Estimated by a model fitted to DFT

ML-hybrid DFT (HSE06) run on monoclinic HfO2, Ti–P defect pair (Ti_Hf–P_Hf) finished: pairing energy for (P_Hf-Ti_Hf)′′′′ from P_Hf′′′ + Ti_Hf′ (isolated defects minus complex) = -0.23 eV
surrogate hybrid DFT (HSE06) run on Si3N4 (P63/m), Se migration by the interstitial mechanism, β-phase, charge -2 finished: migration barrier = 0.16 eV
ML-predicted hybrid DFT (HSE06) run on ZrO2 (P21/c, monoclinic), vanadium interstitial migration, monoclinic, 5+ charge state finished: migration barrier = 1.98 eV
ML-estimated hybrid DFT (HSE06) run on cubic Y2O3 (Ia-3), interstitial Fe next to interstitial H finished: pairing energy for (Fe_i-H_i)^{••} from Fe_i^{•} + H_i^{•} (isolated defects minus complex) = -0.21 eV